Machine-learning estimates, not calculations

Within ML-predicted r2SCAN+rVV10, Ca(001) on a molybdenum disilicide-type WSi₂(001) substrate (remark: this method has passed no lab check, and failed one on pairs that react) is found to have a work of separation of 2.63 J/m². Fm-3m Ca(111) on P63/mmc Hf2S(0001) was studied in ML-predicted r2SCAN+rVV10, where its work of separation equals 2.55 J/m². Within ML-predicted r2SCAN+rVV10, Ti₃InN(111)/FeNi₃(111) is found to have a work of separation of 4.58 J/m². VTc(100)/CuAl₂(101) was studied in ML-predicted r2SCAN+rVV10, where its work of separation equals 4.55 J/m². YB₄(001)/HfN(100) was studied in ML-predicted r2SCAN+rVV10, where its work of separation equals 3.02 J/m². Within ML-predicted r2SCAN+rVV10, LiTa₃O₈(110)/SrF₂(111) is found to have a work of separation of 0.31 J/m². CuPd(110) on MgWO4(010) (wolframite structure) was studied in ML-predicted r2SCAN+rVV10 (remark: this method failed a lab check: a work of adhesion's change between two substrates), where its work of separation equals 0.8 J/m². Within ML-predicted r2SCAN+rVV10, Ga(111)/Ta₃B₂(100) is found to have a work of separation of 3.47 J/m². Within ML-predicted r2SCAN+rVV10, ZrTe(10-11)/YPt₃(111) is found to have a work of separation of 3.28 J/m². Within ML-predicted r2SCAN+rVV10, TaRu(110)/Mg₄Ta₂O₉(0001) (remark: this method failed a lab check: work of separation) is found to have a work of separation of 1.44 J/m². In(101) on a SrO-terminated cubic perovskite-type SrTiO₃(001) substrate was studied in ML-predicted r2SCAN+rVV10 (remark: this method failed a lab check: a work of adhesion's change between two substrates), where its work of separation equals 0.62 J/m². Within ML-predicted r2SCAN+rVV10, P41212 SiO2(001) on F-43m BeS(110) is found to have a work of separation of 1.39 J/m².